Surrogate-model predictions

* Si(110) (Fd-3m)/BeS(110) (F-43m) junction: ML-predicted r²SCAN+rVV10 work of separation 0.9 J/m²
* Hf(10-11) (P6₃/mmc)/AgGaTe₂(110) (I-42d) junction: ML-predicted r²SCAN+rVV10 (remark: this method failed a lab check: work of separation) work of separation 2.3 J/m²